Machine-learning estimates, not calculations

[ML-predicted r2SCAN+rVV10] tetragonal NbGa3(101)/cubic Ta(110): W_sep = 3.93 J/m2
[ML-predicted r2SCAN+rVV10] TiSi2(001) (Fddd)/hexagonal PtSb(10-10): W_sep = 1.6 J/m2